These calculated values have been blurred a little, so none is exact

β-Si3N4, nearest-neighbor pair of carbon substituting for silicon and substitutional boron on the silicon sublattice
functional: approximate HSE06
(0/-1) level measured from the valence band maximum: 1.35 eV

YF3, Ag interstitial with charge 0, orthorhombic, unpaired electrons: 1
functional: approximate HSE06
hopping barrier for long-range diffusion (along [0 1 0]): 0.99 eV